Surrogate-model predictions

According to estimated r2SCAN+rVV10, I-42d CuBSe2(110) on Immm LiC(112) has a separation work of 0.75 J/m². According to estimated r2SCAN+rVV10, the interface between Ti(0001) and wolframite-type InTaO4(−111) (remark: this method failed a lab check: a work of adhesion's change between two substrates) has an ideal work of separation (W_sep) of 3.61 J/m². According to estimated r2SCAN+rVV10, Gd2BiO2(103) (I4/mmm) on top of Ir3Si4(100) (Pnma) has a separation work of 1.79 J/m². According to estimated r2SCAN+rVV10, Pnma PdSi(101) on Fdd2 Y3Ge5(010) has a separation work of 1.96 J/m². At the estimated r2SCAN+rVV10 level, CaZrO3(001) (Pnma) on top of SrZrO3(001) (Pnma) shows a separation work of 3.13 J/m². At the estimated r2SCAN+rVV10 level, Pt(111) on Ta-ended Ta2N(10−11) (ε-Fe2N structure) (remark: this method has passed no lab check, and failed one on pairs that react) shows an ideal work of separation (W_sep) of 5.74 J/m². According to estimated r2SCAN+rVV10, Im-3m Ta(110) on Cmcm ZrTe5(021) has a separation work of 2.26 J/m². According to estimated r2SCAN+rVV10, Fddd TiGe2(111) on P63/mmc Ta2AlC(0001) has a separation work of 3.91 J/m². At the estimated r2SCAN+rVV10 level, CuAlSe2(103) (I-42d) on top of B6O(01-12) (R-3m) shows a separation work of 1.53 J/m². According to estimated r2SCAN+rVV10, ZrH2(101) (I4/mmm) on top of Zr5Te4(110) (I4/m) has a separation work of 1.14 J/m². At the estimated r2SCAN+rVV10 level, TiSi(110) (Pnma) on top of BaSnF6(01-12) (R-3) (remark: this method failed a lab check: work of separation) shows a separation work of 0.94 J/m². At the estimated r2SCAN+rVV10 level, TbHg(100) (Pm-3m) on top of Sr(10-11) (P63/mmc) shows a separation work of 1.43 J/m². According to estimated r2SCAN+rVV10, LaZn5(10-10) (P6/mmm) on top of VN(100) (Fm-3m) has a separation work of 1.7 J/m². According to estimated r2SCAN+rVV10, MoGe2(001) (Pnma) on top of CuInO2(01-12) (R-3m) (remark: this method failed a lab check: work of separation) has a separation work of 2.14 J/m². At the estimated r2SCAN+rVV10 level, P6/mmm VB2(10-12) on I4/mmm La2O2Te(103) (remark: this method failed a lab check: work of separation) shows a separation work of 1.57 J/m². According to estimated r2SCAN+rVV10, PtIn2(111) (Fm-3m) on top of La2GeI2(0001) (R-3m) (remark: this method failed a lab check: work of separation) has a separation work of 0.34 J/m². According to estimated r2SCAN+rVV10, NbAs2(20-1) (C2/m) on top of AlF3(11-20) (R-3c) (remark: this method failed a lab check: work of separation) has a separation work of 0.37 J/m². At the estimated r2SCAN+rVV10 level, I-4 Ni3P(100) on Fm-3m Cu(111) shows a separation work of 3.14 J/m². At the estimated r2SCAN+rVV10 level, AgGaS2(101) (I-42d) on top of BaSnO3(110) (Pm-3m) shows a separation work of 1.06 J/m². According to estimated r2SCAN+rVV10, P63/mmc Ru(0001) on P6/mmm BaAg5(0001) has a separation work of 2.71 J/m². At the estimated r2SCAN+rVV10 level, Pm(0001) (P63/mmc) on top of CoGe2(110) (Cmce) shows a separation work of 3.45 J/m². At the estimated r2SCAN+rVV10 level, Ga2Se3(010) (Cc) on top of TlInSe2(110) (I4/mcm) shows a separation work of 0.87 J/m². According to estimated r2SCAN+rVV10, I4/mmm La2BiO2(101) on I4/mmm NbPd3(001) has a separation work of 2.51 J/m². At the estimated r2SCAN+rVV10 level, ZrSiSe(001) (P4/nmm) on top of Ba3GeO(010) (Pnma) (remark: this method failed a lab check: work of separation) shows a separation work of 0.8 J/m². At the estimated r2SCAN+rVV10 level, MoN(10-10) (P63mc) on top of BaSrTi2O6(110) (I4mm) [perovskite (100)] (remark: this method failed a lab check: work of separation) shows a separation work of 2.16 J/m². According to estimated r2SCAN+rVV10, CuAlS2(110) (I-42d) on top of Lu2O3(110) (Ia-3) has a separation work of 1.82 J/m². At the estimated r2SCAN+rVV10 level, Rb2PtS2(013) (Immm) on top of MgI2(0001) (P-3m1) shows a separation work of 0.34 J/m². According to estimated r2SCAN+rVV10, MgH2(101) (P42/mnm) on top of SrS(100) (Fm-3m) has a separation work of 0.68 J/m². According to estimated r2SCAN+rVV10, TiTc(100) (Pm-3m) on top of FeAl3Si2(001) (Pbcn) has a separation work of 5.23 J/m². At the estimated r2SCAN+rVV10 level, the interface between Ca(111) and rock salt-type KCl(001) (remark: this method failed a lab check: a work of adhesion's change between two substrates) shows an ideal work of separation (W_sep) of 0.22 J/m². According to estimated r2SCAN+rVV10, LaZn5(11-21) (P6/mmm) on top of Mo3Ga(110) (Pm-3n) has a separation work of 3.49 J/m². At the estimated r2SCAN+rVV10 level, Pm-3m YbHg(110) on Pnma MoGe2(001) shows a separation work of 2.39 J/m².